Estimates, from a fitted model

For each compound: ML-estimated band gap [eV]; ML-estimated mean atomic volume [Å³]
Y<sub>1.6</sub>Sb<sub>0.4</sub>Te<sub>3</sub> 0.55 31
BaCoPO<sub>4</sub> 3.74 14.3
Sr<sub>2</sub>MgBr<sub>2</sub>O<sub>2</sub> 5.23 19.9
Na<sub>2</sub>AgNbS<sub>4</sub> (sodium silver niobium sulfide) 2.64 25
Al<sub>0.9</sub>Mn<sub>0.1</sub>N (aluminum manganese nitride) 5.06 10.8
Y<sub>1.9</sub>La<sub>0.1</sub>O<sub>3</sub> (yttrium lanthanum oxide) (Ia-3) 5.69 15.1
LaBiPSeO 0.62 23
R-3 CrSnTe3 0.20 29
Li<sub>1.9</sub>Na<sub>0.1</sub>SnTeO<sub>6</sub> 4.06 10.8
Cs<sub>2</sub>AgBi<sub>0.58</sub>Sb<sub>0.42</sub>Br<sub>6</sub> 2.15 36
AgScTe<sub>2</sub> (silver scandium telluride) 0.79 27
KFeS<sub>1.9</sub>N<sub>0.1</sub>O<sub>8</sub> 2.54 13.6
Mn0.978Fe0.016Mg0.0055Ge0.0005CO3 4.70 10.3
K<sub>2</sub>TiWO<sub>6</sub> (potassium titanium tungsten oxide) 2.82 12.5
Cs<sub>3</sub>Bi<sub>0.21</sub>Sb<sub>1.79</sub>Cl<sub>9</sub> 2.87 33
ScSb<sub>0.15</sub>N<sub>0.85</sub> 0.78 13.5
Rb2VAgCl6 2.32 26
Eu<sub>3</sub>Sb<sub>4</sub>O<sub>9</sub> 1.74 17.6
Cs<sub>0.75</sub>Rb<sub>0.25</sub>Pb<sub>2</sub>Br<sub>5</sub> (cesium rubidium lead bromide) 3.54 34
Ir2.5I0.5S8 1.46 18.4
Ba<sub>2</sub>Li<sub>3</sub>C<sub>6</sub>N<sub>6</sub>O<sub>6</sub>F 5.32 11.6
Ce<sub>4</sub>N<sub>2</sub>O<sub>3</sub> 1.31 16.4
Zr<sub>0.9</sub>Sn<sub>0.1</sub>S<sub>2</sub> (zirconium tin sulfide) 1.69 23
Sr<sub>4</sub>AgAuO<sub>6</sub> (strontium silver gold oxide) 2.39 15.6
CsScS2 3.18 26
P21/c SrHfSi2O7 6.85 13.2
Cs<sub>2</sub>Dy<sub>2</sub>Se<sub>3</sub>S 3.04 31
Zn<sub>0.84</sub>Hg<sub>0.16</sub>Te (zinc mercury telluride) 1.48 29
Ho3H4IO9 4.11 11.4
BaSn<sub>0.96</sub>Fe<sub>0.04</sub>O<sub>3</sub> (barium tin iron oxide) 2.92 13.8
HgLu<sub>2</sub>Se<sub>4</sub> (mercury lutetium selenide) 1.27 27
Cs<sub>2</sub>Lu<sub>2</sub>Mn<sub>3</sub>Ag<sub>2</sub>O<sub>8</sub> 2.39 15.8